Formula  Symmetry  Case  Method  IP [eV]
zirconium(IV) bromide(100) surface  P2/c  from the bulk band edges  ML-HSE06  7.85